Rough figures, taken from calculations and perturbed at random

formula & system & method & remark & binding energy (Fermi level at the host's own trapped hole's level) [eV] \\
\hline
m-HfO2 & Ba on the Hf site next to substitutional Zr on the Hf sublattice & approximate HSE06 & the host may rearrange around Ba_Hf–Zr_Hf(+1); a lower state of Ba_Hf–Zr_Hf(+1) may be missing; the host may rearrange around Ba_Hf(+1); a lower state of Ba_Hf(+1) may be missing & 0.35 \\